Surrogate-model predictions

Pm-3m NdZn(111) on P4/mmm FePt(001) / ML-r²SCAN+rVV10 / work of separation: 3.73 J/m²
orthorhombic Cu3AsS4 (010) on a trigonal Li2ZrF6 (10-11) substrate / ML-r²SCAN+rVV10 / work of separation: 0.29 J/m²